Estimates for ideal, clean interfaces

{"formula": "GaN(10−10)–Be(0001) interface", "xc": "ML-estimated r2SCAN+rVV10", "remark": "this method failed its lab check", "ideal work of separation [J/m2]": 1.92}
{"formula": "R3m BaTiO3(11-20) on P42/mnm SnO2(100)", "xc": "ML-estimated r2SCAN+rVV10", "ideal work of separation [J/m2]": 1.5}
{"formula": "MnAs(10-10) covered by MnPt(101)", "xc": "ML-estimated r2SCAN+rVV10", "ideal work of separation [J/m2]": 2.17}
{"formula": "rutile-structured SiO2(100)–Al3Sc(111) interface", "xc": "ML-estimated r2SCAN+rVV10", "remark": "this method failed a lab check: a work of adhesion's change between two substrates", "ideal work of separation [J/m2]": 0.43}
{"formula": "NbPd3(101) covered by Ga(100)", "xc": "ML-estimated r2SCAN+rVV10", "ideal work of separation [J/m2]": 3.52}
{"formula": "fcc Co(100) covered by Re(10-10)", "xc": "ML-estimated r2SCAN+rVV10", "ideal work of separation [J/m2]": 4.58}
{"formula": "Pm-3m ScRh3(110) on Pm-3m HoMg(100)", "xc": "ML-estimated r2SCAN+rVV10", "ideal work of separation [J/m2]": 4.34}
{"formula": "Na2Se(111) covered by PtTe2(0001)", "xc": "ML-estimated r2SCAN+rVV10", "remark": "this method failed a lab check: work of separation", "ideal work of separation [J/m2]": 0.28}